Surrogate-model predictions

| Compound | Functional | Work of separation [J/m²] |
|---|---|---|
| P6₃mc MoN(11-20) on Pm-3m LaPd₃(111) | ML-r2SCAN+rVV10 | 3.1 |